Formula, Space group, Case, Theory, Remark, Result
As2 Ba4 O1, "Cc, no. 9", "Ba–As antisite pair, charge: 0", ML-r2SCAN+rVV10, -, energy cost of swapping two nearby atoms 5.68 eV
Na1 P5 Sn2 Zn3, "P-42_1m, no. 113", -, ML-r2SCAN+rVV10, -, "Tr(κ_L)/3 of the isotopically pure material at 300 K (BTE, r2SCAN functional) 4.6 W m-1 K-1"
Cd4 Cr3 Ni6 Pd1 Sr1, "P-31m, no. 162", -, ML-r²SCAN, -, bulk modulus B_0 94 GPa
S2In4SnP3, P-4m2, -, ML-HSE06, -, predicted energy gap 0.00 eV
Cu2 Er1 Ga1, "Fm-3m, no. 225", (110) facet, ML-r²SCAN, -, CH3 adsorption energy (r2SCAN) 0.11 eV
C11H9Ga5O, P21, -, ML-HSE06, -, predicted energy gap 3.35 eV
C1 Fe2 Zr6, "P2_1/c, no. 14", -, ML-r²SCAN, -, G-modulus 46.7 GPa
CuSbTe2, Pnma, "Cr on Cu's site, in the growth that favours it most", ML-r2SCAN+rVV10 with HSE06 band edges, further charges may be stable, energy of defect formation with the Fermi level at the gap centre 1.39 eV
Co2 In1 Sc8, "C2/m, no. 12", -, ML-r²SCAN, -, bulk modulus B_0 69 GPa
Co2 Ni9 Zn1, "P4/mmm, no. 123", -, ML-r²SCAN, -, bulk modulus B_0 209 GPa
Cl6 Ga2 Hg3 Pd2 S2, "P-1, no. 2", (-112) facet, ML-r²SCAN, -, surface energy 0.13 J m⁻²
amorphous Sc0.7Si0.3O0.66N0.66 on 4H-SiC, -, -, ML-r2SCAN with hybrid band edges, a learned potential made the glass; this method failed a lab check, conduction band offset (Sc0.7Si0.3O0.66N0.66 relative to 4H-SiC) 0.55 eV
Hg2 O7 Os2, "Fd-3m, no. 227", "neutral O monovacancy (V(O)), O-rich regime", ML-PBEsol, -, defect formation energy 1.57 eV
bismuth niobate, "Cmc2_1, no. 36", "(010) facet, from the bulk band edges", ML-r²SCAN, -, VBM depth below vacuum 6.84 eV
Al2 Ba1 Ca2 P4, "C2/m, no. 12", -, ML-r2SCAN+rVV10, -, m_e* 0.36 m_0
Cu2 Na2 Pu1 Te4, "C2/m, no. 12", "Na–Te antisite pair, charge: 0", ML-r²SCAN, -, energy cost of swapping two nearby atoms 2.07 eV